Estimates, from a fitted model

Columns: ML-estimated enthalpy of formation [eV/atom]; ML-estimated Young's modulus [GPa]
Zn3GeS5: -0.8, 75
K3Rb2Ca3Br11: -2.2, 20.7
ClCu2N: 0.01, 44.6
GeSb: -0.02, 59
Fm-3m Eu6La23: -0.04, 32.1
Fe2In3: 0.03, 108
AsCl3O: -0.8, 14.6
Ta7Mn6: -0.17, 279